Crystal  Symmetry  Theory  Hole density of states mass [m_e]
PaI4Br  I4/m  ML-r2SCAN+rVV10  5
K2LaYTe4  P2/m  ML-r2SCAN+rVV10  1.1
MgAl10O16  Cm  ML-r2SCAN meta-GGA  7
CsAgCu2S2  C2/m  ML-r2SCAN+rVV10  1.4
Ba2PdSe2  Immm  ML-r2SCAN+rVV10  1.5
TlHfS3  C2/c  ML-r2SCAN+rVV10  1.9
CuBe2CoO4  R-3m  ML-r2SCAN+U  9
SrCa2SnTe4  Fmm2  ML-r2SCAN meta-GGA  0.6
RbGaP2Se3S4  C2  ML-r2SCAN+rVV10  3.0
Rb2MgI2H2  I4/mmm  ML-r2SCAN+rVV10  4
ordered Ga0.5Al0.5F3  C2/m  ML-r2SCAN+rVV10  9
LaCrOsO6  P312  ML-r2SCAN meta-GGA  8
SrSnN2  I-42d  ML-r2SCAN meta-GGA  1.3
Zn4SbAsH2O10  P212121  ML-r2SCAN meta-GGA  8
Gd3Si2O8Br  C2/c  ML-r2SCAN meta-GGA  6
NaCr2AgCl8  C2/c  ML-r2SCAN meta-GGA  6
Ca4Tb2Cd3Se10  Pbam  ML-r2SCAN+rVV10  1.1
Au3(AsF6)2F6  P21/c  ML-r2SCAN+rVV10  16
YSi4B18C  C2/m  ML-r2SCAN meta-GGA  2.1
SrMgAsI  R-3m  ML-r2SCAN+rVV10  3.3
Cs2LiInBr6  Pmn21  ML-r2SCAN+rVV10  5
RbNdSb2O7  P4/mmm  ML-r2SCAN meta-GGA  6
K2LiP  Cmcm  ML-r2SCAN+rVV10  6
CuCo2O4  P3  ML-r2SCAN+U  9